Learned estimates of DFT results for known or invented materials (not simulated directly)

Pt2Sn3 on InGaP2(110)
functional: ML-r²SCAN
interfacial energy σ: 0.71 J/m^2

diamond(110) with a Hf₂Si overlayer
functional: ML-r²SCAN
interfacial energy σ: 3.61 J/m^2

β-Ga₂O₃(100) with a TiCr₂ overlayer
functional: ML-r²SCAN
interfacial energy σ: -2.14 J/m^2

InAs(001) with an Au₅Sn overlayer
functional: ML-r²SCAN
interfacial energy σ: 0.30 J/m^2

4H-SiC(0001) with a Fe overlayer
functional: ML-r²SCAN
interfacial energy σ: 4.31 J/m^2

Pt2Ga3 on CdTe(001)
functional: ML-r²SCAN
interfacial energy σ: 0.74 J/m^2

AlP(001) with an AuCu₃ overlayer
functional: ML-r²SCAN
interfacial energy σ: 0.95 J/m^2

CdS(101̄0) with a RhAs overlayer
functional: ML-r²SCAN
interfacial energy σ: 0.93 J/m^2

InAs(001) with a Nb₆C₅ overlayer
functional: ML-r²SCAN
interfacial energy σ: 1.13 J/m^2

CdSe(0001) with a Li overlayer
functional: ML-r²SCAN
interfacial energy σ: -4.04 J/m^2

CuAl on SiGe(001)
functional: ML-r²SCAN
interfacial energy σ: 1.13 J/m^2

ScIr on InAlP2(110)
functional: ML-r²SCAN
interfacial energy σ: 0.38 J/m^2

CaGe2 on AlAs(001)
functional: ML-r²SCAN
interfacial energy σ: -0.14 J/m^2

AlP(110) with a Ca₅Sb₃ overlayer
functional: ML-r²SCAN
interfacial energy σ: 0.36 J/m^2

InAlAs₂(001) with a NiAs overlayer
functional: ML-r²SCAN
interfacial energy σ: 0.92 J/m^2

3C-SiC(001) with a VSb₂ overlayer
functional: ML-r²SCAN
interfacial energy σ: 1.93 J/m^2

GaAs(001) with a NbC overlayer
functional: ML-r²SCAN
interfacial energy σ: 0.84 J/m^2

LaGe on c-BN(110)
functional: ML-r²SCAN
interfacial energy σ: 2.77 J/m^2

YIn on Si(001)
functional: ML-r²SCAN
interfacial energy σ: 0.01 J/m^2

In₂AsP(001) with a Pd₂As overlayer
functional: ML-r²SCAN
interfacial energy σ: 0.47 J/m^2

Ge(110) with a Rh₂Ge overlayer
functional: ML-r²SCAN
interfacial energy σ: 0.37 J/m^2

CdSe(0001̄) with a NiAs overlayer
functional: ML-r²SCAN
interfacial energy σ: 0.84 J/m^2

AlGaN₂(101̄0) with a ZrSi₂ overlayer
functional: ML-r²SCAN
interfacial energy σ: 0.87 J/m^2

O-terminated diamond(001) with a PtGe overlayer
functional: ML-r²SCAN
interfacial energy σ: -0.89 J/m^2